- Mg13Sn3B7 (P-3): ML-r2SCAN meta-GGA heat of formation -0.06 eV atom⁻¹
- TmBi2S4I (P4/mmm), at 300 K: ML-r2SCAN meta-GGA isotopically pure lattice thermal conductivity 2.49 W/(m·K)